cubic BaIn3 (space group Pm-3m, #221), (110) face
functional: ML-DFT (r2SCAN)
vacuum work function: 3.3 eV

orthorhombic Sr5PtIn2 (space group Pnma, #62), (001) face
functional: ML-r2SCAN+rVV10
vacuum work function: 2.7 eV

hexagonal GdSnAl (space group P63/mmc, #194), (10-12) face
functional: ML-DFT (r2SCAN)
vacuum work function: 4.0 eV

hexagonal PbGdZn2Ga2 (space group P63/mmc, #194), (0001) face
functional: ML-DFT (r2SCAN)
vacuum work function: 3.9 eV

orthorhombic Er2RhSn3 (space group Fmmm, #69), (110) face
functional: ML-r2SCAN+rVV10
vacuum work function: 4.1 eV

orthorhombic CoPt5 (space group Cmmm, #65), (131) face
functional: ML-DFT (r2SCAN)
vacuum work function: 5.4 eV

Cs2N2Br (space group C2/m), (111) surface
functional: ML-r2SCAN+rVV10
vacuum work function: 1.7 eV

HfMoTc2 (space group Fm-3m), (210) surface
functional: ML-DFT (r2SCAN)
vacuum work function: 4.0 eV